Estimated by a model fitted to DFT

| Crystal | Space group | Case | Theory | Remark | Result |
|---|---|---|---|---|---|
| o-HfO2 | Pca21 | N_O-Sc_Hf complex | ML-estimated HSE06 | shallow levels aren't counted | transition level above valence band (0/-1) 2.19 eV |
| ZB GaAs | - | nearest-neighbour configuration of one Be atom in place of a host Ga atom and interstitial F | surrogate HSE06 | - | neutral-state association energy 1.03 eV |